A fitted model's guesses for known or invented materials (not simulated directly).

At the ML-r2SCANh level, orthorhombic Ni2RbO4 (space group No. 74) shows an estimated band gap of 1.6 eV. According to ML-r²SCAN, trigonal GaIrFeMg (space group No. 164) has an estimated band gap of 0.0 eV. At the ML-r2SCANh level, monoclinic AlLiAs2O7 (space group No. 14) shows an estimated band gap of 5.3 eV. According to ML-r2SCAN+rVV10, Rb2Ir2P2Br (space group I4/mmm) has an estimated band gap of 0.0 eV. According to ML-r²SCAN, rhombohedral BiPO4 (space group No. 160) has an estimated band gap of 4.2 eV. According to ML-r2SCAN+rVV10, monoclinic Ga2CaSr2As4 (space group No. 12) has an estimated band gap of 0.2 eV. At the ML-r²SCAN level, trigonal Pt8Sn5Sc2Mg5 (space group No. 164) shows an estimated band gap of 0.0 eV. At the ML-r²SCAN level, rhombohedral Ir3Mg2Si (space group No. 166) shows an estimated band gap of 0.0 eV. According to ML-r²SCAN, cubic Al5In3O12 (space group No. 230) has an estimated band gap of 3.3 eV. At the ML-r²SCAN level, LaCr2GeS5 (space group Cm) shows an estimated band gap of 0.5 eV. According to ML-r2SCAN+rVV10, CsRbMgBi2PbBr12 (space group C2/m) has an estimated band gap of 3.0 eV. According to ML-r²SCAN, Mg2Fe4P7Rh8 (space group P4/mbm) has an estimated band gap of 0.0 eV. According to ML-r2SCAN+rVV10, cubic Pd4AgTe8 (space group No. 216) has an estimated band gap of 0.0 eV. According to ML-r2SCAN0, monoclinic Rb3Ba2Te2O12As (space group No. 4) has an estimated band gap of 5.7 eV. At the ML-r²SCAN level, tetragonal Ti12PAl3 (space group No. 123) shows an estimated band gap of 0.0 eV. According to ML-r²SCAN, tetragonal Re2Mo2ScC4 (space group No. 87) has an estimated band gap of 0.0 eV. According to ML-GGA-PBEsol, rhombohedral Mo6PuSe8 (space group No. 148) has an estimated band gap of 0.0 eV. According to ML-r²SCAN, monoclinic Zr9SbS8 (space group No. 12) has an estimated band gap of 0.0 eV. At the ML-r²SCAN level, La2Ni3Ga4 (space group P21/c) shows an estimated band gap of 0.0 eV. According to ML-r²SCAN, Cu3MnSe2S2 (space group Fmm2) has an estimated band gap of 0.0 eV. At the ML-r²SCAN level, V4Cr3Pd (space group P4/mmm) shows an estimated band gap of 0.0 eV. At the ML-r²SCAN level, LaIn2Ni2Bi2RhO2 (space group Fm-3m) shows an estimated band gap of 0.0 eV. At the ML-r²SCAN level, monoclinic Ca2Y5Ba2 (space group No. 12) shows an estimated band gap of 0.0 eV. At the ML-r²SCAN level, triclinic Al2GaInO6 (space group No. 2) shows an estimated band gap of 3.4 eV.